Estimates for ideal, clean interfaces

## Cs2S(100) covered by Cu3Au(100)
ML-estimated r²SCAN+rVV10 results
remark: this method failed a lab check: work of separation
ideal work of separation: 0.53 J m-2

## Fm-3m HoS(100) on P63/mmc ZrNi3(0001)
ML-estimated r²SCAN+rVV10 results
ideal work of separation: 2.13 J m-2

## Cr3C(010) covered by SrPd5(11-21)
ML-estimated r²SCAN+rVV10 results
ideal work of separation: 4.46 J m-2

## NbB2(11-20) covered by NbPd3(101)
ML-estimated r²SCAN+rVV10 results
ideal work of separation: 4.35 J m-2

## Cd(0001) in contact with TaB(111) (CrB structure)
ML-estimated r²SCAN+rVV10 results
remark: this method has passed no lab check, and failed one on pairs that react
ideal work of separation: 2.08 J m-2

## I4/mmm MoSi2(110) on P4/mmm CoPt(001)
ML-estimated r²SCAN+rVV10 results
ideal work of separation: 4.39 J m-2

## NbGa3(001) covered by MgPd(100)
ML-estimated r²SCAN+rVV10 results
ideal work of separation: 2.97 J m-2

## P6/mmm AlB2(10-11) on R3m NiS(11-20)
ML-estimated r²SCAN+rVV10 results
ideal work of separation: 1.98 J m-2

## P63/mmc Ti2AlC(0001) on Pm-3m Cu3Au(111)
ML-estimated r²SCAN+rVV10 results
ideal work of separation: 4.12 J m-2

## P6322 Ni3N(0001) on P-3m1 PtTe2(0001)
ML-estimated r²SCAN+rVV10 results
ideal work of separation: 2.06 J m-2

## P4/mmm MnGa(001) on Imma Zn2SnO4(001) [spinel (100)]
ML-estimated r²SCAN+rVV10 results
remark: this method failed a lab check: work of separation
ideal work of separation: 2.29 J m-2

## WSi2(101) covered by YGa2(10-11)
ML-estimated r²SCAN+rVV10 results
ideal work of separation: 2.32 J m-2

## Sm2O2S(0001) covered by Cu3Sn(001)
ML-estimated r²SCAN+rVV10 results
remark: this method failed a lab check: work of separation
ideal work of separation: 0.6 J m-2

## YCuS2(100) covered by RuSe2(100)
ML-estimated r²SCAN+rVV10 results
ideal work of separation: 0.92 J m-2

## CdCN2(01-12) covered by BaO2(110)
ML-estimated r²SCAN+rVV10 results
ideal work of separation: 0.58 J m-2

## Re(0001) in contact with MoN(10−11) (δ-MoN structure)
ML-estimated r²SCAN+rVV10 results
remark: this method has passed no lab check, and failed one on pairs that react
ideal work of separation: 4.7 J m-2

## MgSb2O6(001) covered by TaRu(101)
ML-estimated r²SCAN+rVV10 results
remark: this method failed a lab check: work of separation
ideal work of separation: 5.06 J m-2

## Nb(110) covered by Ta2AlC(0001)
ML-estimated r²SCAN+rVV10 results
ideal work of separation: 5.5 J m-2

## Pnma CaZrO3(100) on Pnma LaScO3(001)
ML-estimated r²SCAN+rVV10 results
ideal work of separation: 2.88 J m-2

## Ca2PI(0001) covered by FeNi3(111)
ML-estimated r²SCAN+rVV10 results
remark: this method failed a lab check: work of separation
ideal work of separation: 0.49 J m-2

## CaO(100) covered by Ba2BiSbO6(10-14)
ML-estimated r²SCAN+rVV10 results
ideal work of separation: 0.84 J m-2

## Sr(111) in contact with MoSi2(110) (molybdenum disilicide structure)
ML-estimated r²SCAN+rVV10 results
remark: this method has passed no lab check, and failed one on pairs that react
ideal work of separation: 1.64 J m-2

## P6/mmm YSi2(11-20) on I4/mcm Nb5Si3(110)
ML-estimated r²SCAN+rVV10 results
ideal work of separation: 3.34 J m-2

## TiNiSn(110) covered by CuSe2(010)
ML-estimated r²SCAN+rVV10 results
remark: this method failed a lab check: work of separation
ideal work of separation: 2.14 J m-2